According to ML-r2SCAN+rVV10, the (130) surface plane of Ca4CoSe5 (space group I4) (from the bulk band edges) has an ionization potential of 4.81 eV.
At the ML-r²SCAN level, a V_O^{0} center in Sc5GeO4 (space group I4/m) (oxygen-rich environment) shows a defect formation energy of 6.16 eV.
According to ML-r²SCAN, strontium zinc silicate (space group P-42_1m) has a bulk modulus of 98 GPa.
According to ML-r2SCAN+rVV10, Cr2MnAs2 (space group P4_2/nmc) has a shear modulus of 39.0 GPa.
At the ML-r²SCAN level, a V_Zr^{0} center in DyZrB4 (space group P6/mmm) (zirconium-rich environment) shows a defect formation energy of 5.83 eV.
At the ML-r2SCAN+rVV10 level, Ba2GaSnSe5 (space group Cmc2_1) shows a predicted band gap of 0.00 eV.
According to ML-HSE06, MgAlOx glass (Mg:Al = 57:43) (remark: a learned potential made the glass) has a predicted gap with tail states of 4.63 eV.
According to ML-r²SCAN, the (112) surface plane of Fe5Mo4B2 (space group Immm) has a work function of 4.41 eV.
According to ML-r²SCAN, Si-Ta-O-N glass (cation ratio Si:Ta = 58:42, N/(N+O) = 0.23) (remark: a learned potential made the glass) has a formation energy of -2.41 eV/atom.
According to ML-r2SCAN+rVV10, Cu3NbTe2Se2 (space group Cmm2) has a bulk modulus of 41.4 GPa.
According to ML-r2SCAN+rVV10, a two-layer W3Te4 slab (remark: this method failed a lab check) has a work of separation of 0.356 J/m².
According to ML-r2SCAN+U, Ca4Cu2SeSO12 (space group P2_1/c) has an energy of formation of -2.12 eV per atom.